These calculated values have been blurred a little, so none is exact

{"compound": "m-ZrO2", "system": "Ge_Zr-Sc_Zr", "method": "approximate HSE06 hybrid DFT", "E_bind (neutral defects, > 0 is attractive) [eV]": 0.71}
{"compound": "wurtzite ZnO", "space_group": "P63mc, #186", "system": "Ag_Zn-N_O", "method": "approximate HSE06 hybrid DFT", "E_bind (Ag_Zn^0 + N_O^0 ⇌ (Ag_Zn–N_O)^0, > 0 is attractive) [eV]": 1.32}
{"compound": "wurtzite BeO", "space_group": "P63mc", "system": "Li on Be's site next to interstitial H", "method": "approximate HSE06 hybrid DFT", "E_bind (Li_Be^-1 + H_i^+1 ⇌ (Li_Be–H_i)^0, > 0 is attractive) [eV]": 0.74}
{"compound": "4H-SiC", "space_group": "P63mc, #186", "system": "Be_Si-Sc_Si", "method": "approximate HSE06 hybrid DFT", "remark": "Be_Si–Sc_Si can rearrange into a lower defect", "E_bind (Be_Si^-2 + Sc_Si^-1 ⇌ (Be_Si–Sc_Si)^-3, > 0 is attractive) [eV]": -0.58}
{"compound": "ordered Hf0.5Zr0.5O2", "space_group": "Pc, #7", "system": "C_O-Sr_Hf, an ordered alloy", "method": "approximate HSE06 hybrid DFT", "E_bind (neutral defects, > 0 is attractive) [eV]": 5.11}
{"compound": "h-BN", "space_group": "P63/mmc", "system": "Mg on B's site next to interstitial H", "method": "approximate HSE06 hybrid DFT", "E_bind (n-type limit, EF = Ec, > 0 is attractive) [eV]": -0.39}
{"compound": "C", "space_group": "Fd-3m", "system": "Be on C's site next to O on C's site", "method": "approximate HSE06 hybrid DFT", "E_bind (neutral defects, > 0 is attractive) [eV]": 6.47}
{"compound": "hexagonal La2O3", "space_group": "P-3m1, #164", "system": "Y_La-Va_La", "method": "approximate HSE06 hybrid DFT", "E_bind (EF = Ev + Eg/2, > 0 is attractive) [eV]": -0.23}
{"compound": "α-GaN", "system": "Va_Ga-H_i", "method": "approximate HSE06 hybrid DFT", "E_bind (neutral defects, > 0 is attractive) [eV]": 5.36}
{"compound": "2H-MoS2", "space_group": "P63/mmc, #194", "system": "F_S-Se_S", "method": "approximate HSE06 hybrid DFT", "remark": "F_S–Se_S(0) has its parts in two layers", "E_bind (neutral defects, > 0 is attractive) [eV]": -0.04}
{"compound": "2H-AlN", "system": "Be_Al-Va_Al", "method": "approximate HSE06 hybrid DFT", "remark": "Be_Al–v_Al can rearrange into a lower defect; v_Al can rearrange into a lower defect", "E_bind (Be_Al^-1 + Va_Al^0 ⇌ (Be_Al–Va_Al)^-1, > 0 is attractive) [eV]": 0.01}
{"compound": "rutile GeO2", "space_group": "P42/mnm, #136", "system": "Si_Ge-Va_O", "method": "approximate HSE06 hybrid DFT", "E_bind (Si_Ge^0 + Va_O^0 ⇌ (Si_Ge–Va_O)^0, > 0 is attractive) [eV]": 0.24}
{"compound": "tungstenite (WS2)", "space_group": "P63/mmc, #194", "system": "N_S-N_S", "method": "approximate HSE06 hybrid DFT", "E_bind (neutral defects, > 0 is attractive) [eV]": 0.27}
{"compound": "monoclinic Ga2O3", "system": "S_O-Ga_i", "method": "approximate HSE06 hybrid DFT", "E_bind (neutral defects, > 0 is attractive) [eV]": -0.01}
{"compound": "zinc-blende GaAs", "space_group": "F-43m", "system": "vacancy of As next to interstitial H", "method": "approximate HSE06 hybrid DFT", "remark": "v_As–H_i can rearrange into a lower defect; v_As can rearrange into a lower defect", "E_bind (Va_As^+1 + H_i^+1 ⇌ (Va_As–H_i)^+2, > 0 is attractive) [eV]": 1.82}
{"compound": "baddeleyite-type HfO2", "system": "W_Hf-O_i", "method": "approximate HSE06 hybrid DFT", "remark": "W_Hf–O_i(-2) is lower with its parts further apart", "E_bind (W_Hf^0 + O_i^-2 ⇌ (W_Hf–O_i)^-2, > 0 is attractive) [eV]": -0.29}